Estimates, from a fitted model

Columns: ML-estimated zero-frequency dielectric constant; ML-estimated ion-clamped dielectric constant
Co6S5Br2 is 9.9 8
Ba0.55Sr0.45TiO3 is 636 5.4